Surrogate-model predictions

At the ML-r2SCAN+rVV10 shifted to the HSE06 gap level, PtPTe (space group Pbcn) shows a static index of refraction (electronic only) of 3.57.
According to ML-r2SCAN+rVV10 shifted to the HSE06 gap, CsAg7I10Cl14 (space group C2/m) has a static index of refraction (electronic only) of 2.56.
According to ML-r2SCAN shifted to the HSE06 gap, RbHgGaBr6 (space group P-31c) has a static index of refraction (electronic only) of 1.87.
At the ML-r2SCAN shifted to the HSE06 gap level, Cs2LaLuO4 (space group C2/c) shows a static index of refraction (electronic only) of 1.91.
According to ML-r2SCAN+rVV10 shifted to the HSE06 gap, La10VAg5S20 (space group Imm2) has a static index of refraction (electronic only) of 2.79.
According to ML-r2SCAN shifted to the HSE06 gap + SOC, NH4PbBr3 (space group R3) has a static index of refraction (electronic only) of 2.08.
According to ML-r2SCAN+rVV10 shifted to the HSE06 gap, C20H30N4O10 (space group P-1) has a static index of refraction (electronic only) of 1.65.
According to ML-r2SCAN+rVV10 shifted to the HSE06 gap, Rb3Sc2AcSe6 (space group C2/m) has a static index of refraction (electronic only) of 2.31.
At the ML-r2SCAN+rVV10 shifted to the HSE06 gap level, PSiS (space group R-3m) shows a static index of refraction (electronic only) of 2.69.
At the ML-r2SCAN shifted to the HSE06 gap level, Rb2LiFeO3 (space group C2) shows a static index of refraction (electronic only) of 1.77.
At the ML-r2SCAN+rVV10 shifted to the HSE06 gap level, K2YTmZn2SeS5 (space group P1) shows a static index of refraction (electronic only) of 2.19.
According to ML-r2SCAN+U shifted to the HSE06 gap, LiFe3(SeO3)2F6 (space group P-3m1) has a static index of refraction (electronic only) of 1.83.
At the ML-r2SCAN+rVV10 shifted to the HSE06 gap level, NaLiMgTe2 (space group P3m1) shows a static index of refraction (electronic only) of 2.28.
According to ML-r2SCAN shifted to the HSE06 gap, TaNb2O7F (space group Pmmn) has a static index of refraction (electronic only) of 2.16.
According to ML-r2SCAN+rVV10 shifted to the HSE06 gap, InRb3K4Br8 (space group R-3m) has a static index of refraction (electronic only) of 1.71.
At the ML-r2SCAN+rVV10 shifted to the HSE06 gap level, C22F22Br2CuN2O8S2 (space group P-1) shows a static index of refraction (electronic only) of 1.68.